Machine-learning estimates for materials that may not exist (not calculations).

ML-HSE06 + SOC gives the Si1−xGex (x = 0.125)/Si1−xGex (x = 0.375) heterojunction, (110) orientation, at the in-plane lattice constant of Si0.75Ge0.25 (remark: this method failed a lab check) a barrier height for holes going from Si0.875Ge0.125 to Si0.625Ge0.375 of -0.22 eV.
ML-r2SCAN+rVV10 predicts that non-crystalline SiO2-BaO-TiO2 (molar ratio 56:23:21) (remark: a learned potential made the glass) has a Young's modulus (Y) of 61 GPa.
ML-r2SCAN with HSE06 band edges gives V_Si in Si5Te3Ir2Rh3Se2 (space group #14) (in the growth regime where the defect forms most readily) (remark: further charges may be stable) a defect formation enthalpy with the Fermi energy at midgap of 2.24 eV.
ML-r2SCAN and r2SCAN+rVV10 gives LiCs2PS4 (space group #70) a total (electronic + ionic) dielectric constant of 6.28.
ML-HSE06 on a learned potential's paths gives migration of the O interstitial in barium lutetium oxide BaLu2O4 (space group #62) (ion charge: -2, path: the easiest) an activation energy for migration of 0.56 eV.
ML-r2SCAN+rVV10 gives non-crystalline P2O5-TeO2 (molar ratio 34.2:65.8) (remark: a learned potential made the glass) a ρ of 4.34 g/cm3.
ML-G0W0 with spin-orbit coupling gives SnCa3Se2S2 (space group #31) an estimated band gap of 1.08 eV.
ML-DFT (r2SCAN) gives the (010) facet of rubidium molybdenum selenide RbMo2Se6 (space group #65) a vacuum work function of 2.75 eV.
ML-r2SCAN with HSE06 band edges predicts that Mo3Ga in contact with Ga2AsP (001) (remark: this method failed a lab check) has an n-type barrier height of 1.04 eV.
ML-DFT (r2SCAN) predicts that the nickel arsenide Ni2As (space group #62) has an orientation-averaged linear expansion coefficient α(300 K) of 15.3 ppm/K.
ML-hybrid DFT (HSE06) gives non-crystalline SiO2-La2O3-Ta2O5 (molar ratio 61.1:22.2:16.7) (remark: a learned potential made the glass) an estimated electronic band gap taking tail states into account of 5.37 eV.
ML-r2SCAN with HSE06 band edges gives Hf3Ge2 in contact with Si (111), with interfacial In (remark: this method failed a lab check) an n-type barrier height of 0.43 eV.
ML-DFT (r2SCAN) gives NdLaLiSbO6 (space group #2) an average electron effective mass of 0.91 mₑ.
ML-r2SCAN with HSE06 band edges gives Be5Au in contact with InAs (001) (remark: this method failed a lab check) an n-type barrier height of -0.47 eV.
ML-DFT (r2SCAN) gives Li2Ti2VN5 (space group P21/c) (at 300 K) a κ_lat without phonon-isotope scattering of 5.0 W/(m·K).
ML-DFT (r2SCAN) gives the (001) surface of CoNaB (space group Pnma) a vacuum work function of 2.65 eV.
ML-DFT (r2SCAN) gives CrVTaYB8 (space group #191) an electrical resistivity at 300 K of 19.5 uOhm cm.
ML-DFT (r2SCAN) gives ZrNi2Ga in contact with Ge (001) an interface energy of 0.37 J/m2.
ML-DFT (r2SCAN) gives Rh3Cu intermetallic (space group #64) a Drude plasma energy ħΩ_p of 5.70 eV.
ML-HSE06 + SOC predicts that the In0.8125Al0.125Ga0.0625As/InxGa1−xAs (x = 0.625) heterojunction, (001) orientation, at the in-plane lattice constant of GaSb (remark: this method failed a lab check) has a barrier height for holes going from In0.8125Al0.125Ga0.0625As to In0.625Ga0.375As of -0.13 eV.
ML-r2SCAN with HSE06's shift gives non-crystalline HfO2-Bi2O3-Nb2O5-Y2O3 (molar ratio 50.7:17.9:16.4:14.9) (remark: a learned potential made the glass; this method failed a lab check) an estimated optical band gap (Tauc) of 3.96 eV.
ML-DFT (r2SCAN) predicts that Mn2AuN (space group P21/m) has an E_form of -0.44 eV per atom.
ML-r2SCAN+rVV10 gives amorphous Al54Ti35La11 oxide (remark: a learned potential made the glass) a Young's modulus (Y) of 130 GPa.
ML-DFT (r2SCAN) predicts that the (101) facet of ruthenium ditelluride (RuTe2) (space group #58) has an IP of 4.71 eV.